# Values estimated by a neural network for materials that may not exist (not calculations)

1. α-CdP2 (100)/monoclinic AlGa3N4 (010) [wurtzite (11-20)]: ML-r2SCAN+rVV10 (remark: this method failed a lab check) work of separation 1.08 J/m²
2. LiIn4P3TeS [#160]: ML-r2SCAN+rVV10 hole mass 0.56 m_e
3. Rh2CuTiO6 [#14]: ML-HSE06 predicted band gap 1.97 eV
4. Tl3ScO6 [#206]: ML-r2SCAN electron effective mass 0.235 m_e
5. rock-salt NiO (100) with a Ruddlesden-Popper Ca3Ti2O7 (100) overlayer: ML-r2SCAN+rVV10 with HSE06 band edges valence offset (film less substrate) -1.11 eV
6. Ba2Ge3As4Ir [P4/mmm], As and Ir on each other's sites, charge: 0: ML-r2SCAN energy to exchange two nearby atoms 1.44 eV
7. Ba3NiTi4O12 [#123]: ML-HSE06 formation energy -3.03 eV/atom
8. Th3Ge2S2 [#186]: ML-r2SCAN, quasi-harmonic to first order mean linear thermal expansion at 300 K by r2SCAN 8.9 10⁻⁶/K
9. interface of LaAlxIn1−xO3 (x = 0.25) with LaAlO3 on BiScO3(001): an ML model of a dielectric-dependent hybrid with spin–orbit coupling (remark: this method failed a lab check) hole barrier from the first layer into the second 0.03 eV
10. Ca12Ga14O33 [#82]: ML-r2SCAN (remark: without LO-TO splitting) highest zone-center phonon 777 cm-1
11. P-4m2 AlInP2(001) [zincblende (100)] on I41/a BaMoO4(001): ML-r2SCAN+rVV10 with HSE06 band edges valence offset (film less substrate) 3.90 eV
12. BaInSb [P3m1], O on Sb's site, in the growth that favours it most: ML-r2SCAN+rVV10 with HSE06 band edges (remark: further charges may be stable) formation energy with Fermi level in mid gap 2.09 eV
13. RbTmS2 [#194]: ML-r2SCAN and r2SCAN+rVV10 electronic permittivity 4.49
14. Fr3YbF6 [#166]: ML-HSE06 predicted band gap 6.10 eV
15. C14H10CdN12S2 [C2/c]: ML-r2SCAN+rVV10 shear modulus 6.6 GPa
16. Heusler Co2MnSn (111)/rhombohedral Ga2O3 (0001): ML-r2SCAN+rVV10 (remark: this method failed a lab check) work of separation 2.23 J/m²